# Values estimated by a neural network (not simulated directly)

Calculations on cubic TbHg(110)/cubic ZnGa<sub>2</sub>O<sub>4</sub>(111) with ML-r²SCAN+rVV10 with HSE06 band edges (remark: this method failed a lab check; 4f levels left out) yield an electron barrier of 0.05 eV.

Calculations on Ba<sub>4</sub>As<sub>2</sub>Te [Fd-3m] with ML-r²SCAN+rVV10 yield a mean electron mass of 0.40 m_e.

Calculations on the W<sub>Mo</sub> defect in MoSe<sub>2</sub> (molybdenum(IV) selenide) [P6<sub>3</sub>/mmc] (at the defect's most favorable μ limit) with ML-r²SCAN+rVV10 with HSE06 band edges (remark: further charges may be stable) yield a formation energy with Fermi level in mid gap of 0.02 eV.

Calculations on β-Mo<sub>2</sub>N(001)/rhombohedral MgPdF<sub>6</sub>(01-12) with ML-r²SCAN+rVV10 with HSE06 band edges (remark: this method failed a lab check) yield an electron barrier of 0.98 eV.

With ML-HSE06, we obtain for Bi<sub>4</sub>Ta<sub>3</sub>IO<sub>16</sub> [P2<sub>1</sub>/m] an electronic permittivity of 5.24.

Calculations on the K(110)/SrSnO<sub>3</sub>(001) interface with ML-r²SCAN+rVV10 with HSE06 band edges yield an electron barrier of -0.19 eV.

Calculations on Y<sub>3</sub>Ag<sub>4</sub>Ge<sub>2</sub>Si<sub>2</sub> [Immm] with ML-r²SCAN yield an energy of formation of -0.57 eV/atom.

With ML-r²SCAN, we obtain for the (001) surface of Ge [P43212] (from the bulk band edges) an ionization energy of 4.93 eV.

Calculations on a-La<sub>2</sub>O<sub>3</sub>-ZrO<sub>2</sub>-Nb<sub>2</sub>O<sub>5</sub> (33.3 mol% ZrO<sub>2</sub> and 13.3 mol% Nb<sub>2</sub>O<sub>5</sub>, balance La<sub>2</sub>O<sub>3</sub>) with ML-r²SCAN+rVV10 (remark: a learned potential made the glass) yield a formation energy of -3.61 eV/atom.

With ML-r²SCAN, we obtain for Li2Ge2B8CS16O3 [C2] a static permittivity of 7.3.

Calculations on a-Si<sub>0.59</sub>Ti<sub>0.3</sub>La<sub>0.11</sub>O<sub>x</sub>N<sub>y</sub> (N/(N+O) = 0.23) with ML-HSE06 (remark: a learned potential made the glass) yield a predicted gap with tail states of 3.37 eV.

Calculations on AgAlOS [Pcca] with ML-r²SCAN yield a hole mass of 1.00 m_e.